{"compound": "In₃Ir(AsO₃)₄ (12̄1) surface", "space_group": "P1̄, #2", "method": "an ML model of the study of adsorption in HSE06+D4 (starting from r²SCAN's structures)", "H₂O adsorption energy (HSE06+D4) [eV]": -1.51}
{"compound": "ScTi₄CrIr₂", "space_group": "C2/m, #12", "method": "ML-DFT-r2SCAN", "Drude plasma frequency [eV]": 2.77}
{"compound": "RhAu₇", "space_group": "Cmmm, #65", "method": "ML-DFT-r2SCAN", "compression modulus [GPa]": 166}
{"compound": "AgSi5", "space_group": "I4/mcm", "method": "ML-DFT-r2SCAN", "Drude plasma frequency [eV]": 3.09}
{"compound": "CaWO₄(112)/Sb₂Te(0001) stack", "method": "ML-r²SCAN+rVV10", "remark": "this method failed a lab check", "work of interfacial separation [J/m²]": 0.34}
{"compound": "CoGaMoO₆", "space_group": "P4₂nm, #102", "system": "at 300 K", "method": "ML-r²SCAN+U", "κL (isotopically pure) [W/mK]": 11.2}
{"compound": "junction between In₀.₇₅Ga₀.₂₅As₀.₅₆₂₅Sb₀.₄₃₇₅ and InAsP (P content 50%), coherently strained to (001)-oriented InP", "method": "ML-HSE06 with spin–orbit coupling", "remark": "this method failed a lab check", "valence band offset (first layer relative to the second layer) [eV]": 0.73}
{"compound": "Sn", "space_group": "Fd3̄m, #227", "system": "silver dissolved at low concentration", "method": "ML-DFT-r2SCAN", "enthalpy of dissolution of the solute from its elemental form [eV]": 0.95}
{"compound": "TlAgYCl₅ (001) surface", "space_group": "C2/c, #15", "system": "from the bulk band edges", "method": "ML-DFT-HSE06", "IP [eV]": 7.45}
{"compound": "In(101) on a BAs(110) substrate", "method": "ML-r²SCAN+rVV10 with HSE06 band edges", "n-type Schottky barrier [eV]": 1.55}
{"compound": "ErAl₂B₂ (101̄1) surface", "space_group": "P3̄m1, #164", "method": "ML-DFT-r2SCAN", "surface energy per unit area [J/m²]": 1.40}
{"compound": "Au₈N (301) surface", "space_group": "I4/mmm, #139", "method": "ML-RPBE", "O adsorption energy (RPBE) [eV]": 1.70}